Rough figures, taken from calculations and perturbed at random.

The short answer is that the approximate r2SCAN+rVV10 with HSE06 band edges valence offset (film less substrate) for the chalcopyrite CaGeN₂(100)/monoclinic Nb₂O₅(100) heterojunction is 2.22 eV.
Method: approximate PBE0; property: binding energy (positive if they attract) (Ge_La(+1) + N_O(+1) → Ge_La–N_O(+2)); structure: the Ge_La–N_O complex in hexagonal La₂O₃ (P3̄m1) (remark: the host may rearrange around N_O(+1)); value: 1.21 eV.
This section concerns the orthorhombic La₄O₄Se₃(110)/chalcopyrite AgInTe₂(110) heterojunction, whose conduction offset (film less substrate) in approximate r2SCAN+rVV10 with HSE06 band edges is about 0.45 eV.
Entry for the Ge_Si–Ti_Si complex in beta-Si₃N₄ (P6₃/m): approximate HSE06 transition level above valence band (0/-1) = 3.8 eV.
The approximate r2SCAN+rVV10 with HSE06 band edges valence offset (film less substrate) for the rhombohedral BaTiO₃(112̄0)/cubic InP(110) heterojunction is about -3.50 eV.
At the approximate r2SCAN level, the segregation energy (from the interior of Ge) for substitutional Se on the Ge site at the GaAs/Ge(001) interface (1.55×10¹⁴ per cm²) is -0.38 eV.
Within approximate r2SCAN (Ansatz, relaxing), the segregation energy per defect for a Σ17(410) grain boundary in Mo with O in hole 1 and O in hole 2 and O for its roomy atom comes to -2.2 eV.
For the In-for-Si substitution in layer 1 of a-Ti₀.₅₀Si₀.₅₀/Si interface sample 3 (site 3, NN: 4 Ti + 3 Si), approximate HSE06 + spin-orbit coupling gives the shift of the electron barrier as 0.2 eV.
The short answer is that the approximate HSE06 binding energy (positive if they attract) (Al_Si(-1) + P_Si(-1) → Al_Si–P_Si(-2)) for the Al_Si–P_Si complex in tetragonal HfSiO₄ (I4₁/amd) (remark: Al_Si–P_Si(-2) has rearranged away from the named sites) is about -0.05 eV.
For Sb replacing Ge or Si at the interface between Ge and the Si(111) substrate (1.95×10¹⁴ per cm²), the partition energy (inside Ge less inside Si) at the approximate HSE06 level of theory is 0.31 eV.
We consider the interface of GaP on Si(001), for which the approximate HSE06 valence band offset (GaP less Si) is -0.59 eV.
We consider the F_O–Sn_Hf complex in monoclinic HfO₂ (P2₁/c), for which the approximate r2SCAN binding energy (positive if they attract) (F_O(+1) + Sn_Hf(0) → F_O–Sn_Hf(+1)) is about -0.04 eV.
For Cl as an interstitial at the interface of Si0.5Ge0.5 on Si(111) (1.95×10¹⁴ per cm²) (remark: the alloy is an ordered stand-in), the segregation energy (from the interior of Si) expected from approximate r2SCAN is -0.2 eV.
